ML-r²SCAN with HSE06's shift gives amorphous Hf94Co6 oxide (remark: a learned potential made the glass; this method failed a lab check) an estimated E<sub>Tauc</sub> of 4.8 eV.
ML-r²SCAN+U gives CrZrTaO<sub>6</sub> (P4<sub>2</sub>nm, no. 102) a shear modulus of 106 GPa.
ML-r²SCAN+rVV10 predicts that Ta(110) on MgWO4(010) (wolframite structure) (remark: this method failed a lab check) has a work of interfacial separation per unit area of 1.6 J/m².
ML-HSE06 with spin–orbit coupling predicts that AlAs<sub>0.6875</sub>P<sub>0.3125</sub>/Al<sub>0.25</sub>Ga<sub>0.75</sub>As<sub>0.8125</sub>Sb<sub>0.1875</sub>, pseudomorphic on InP(001) (remark: this method failed a lab check) has a hole barrier from AlAs<sub>0.6875</sub>P<sub>0.3125</sub> into Al<sub>0.25</sub>Ga<sub>0.75</sub>As<sub>0.8125</sub>Sb<sub>0.1875</sub> of -0.6 eV.
ML-r²SCAN and HSE06 gives Ba<sub>3</sub>Zn<sub>2</sub>Sn<sub>4</sub>F<sub>18</sub> (P3, no. 143) a static dielectric constant κ of 18.
ML-r²SCAN+rVV10 with HSE06 band edges gives monolayer InSe on CoSi2(111) (remark: this method failed a lab check) an n-type SBH of 0.7 eV.
ML-r2SCAN predicts that Ni<sub>9</sub>AlB<sub>8</sub> (110) (Cmcm, no. 63) has an E<sub>vac</sub> − E<sub>F</sub> of 5.0 eV.
ML-r2SCAN gives a-Al-Zr-K-O (cation ratio Al:Zr:K = 49:29:22) (remark: a learned potential made the glass) a low-frequency dielectric constant of 11.
ML-HSE06 predicts that Cd<sub>16</sub>Cu<sub>3</sub>Ni<sub>60</sub>Pt (P-6m2, no. 187) has an estimated band gap of 0.0 eV.
ML-r2SCAN gives Al<sub>35</sub>O<sub>3</sub>N<sub>33</sub> (P3m1, no. 156) a conduction-band effective mass of 0.4 m_0.
ML-PBEsol+U predicts that Ho<sub>2</sub>Pd<sub>2</sub>O<sub>7</sub> (Fd-3m, no. 227) has a static dielectric constant κ of 17.
ML-r2SCAN predicts that an amorphous SiO<sub>2</sub>–HfO<sub>2</sub> dielectric stack whose gadolinium oxide interlayer contains 10.9×10¹⁴ cations per square centimetre (remark: a learned potential made the glass; this method failed a lab check; the HfO2 is largely crystalline) has a V<sub>th</sub> shift of -0.45 V.
ML-PBEsol predicts that Lu<sub>2</sub>Sc<sub>4</sub>Cr<sub>2</sub>PtN<sub>6</sub> (Cm, no. 8) has an estimated band gap of 0.0 eV.
an ML model of the study of adsorption in HSE06 (starting from r²SCAN's structures) gives TiIr<sub>6</sub>PtW<sub>13</sub> (110) (Immm, no. 71) a DFT-HSE06 adsorption energy of atomic sulfur of -3.0 eV.
ML-r²SCAN+rVV10 gives a-Si<sub>22.4</sub>Zr<sub>7.1</sub>B<sub>6</sub>O<sub>57.4</sub>N<sub>7.1</sub> (remark: a learned potential made the glass) an elastic modulus of 74 GPa.
ML-r2SCAN predicts that Cd<sub>4</sub>Nb<sub>2</sub>Te<sub>9</sub> (C2, no. 5) has an ε<sub>∞</sub> of 11.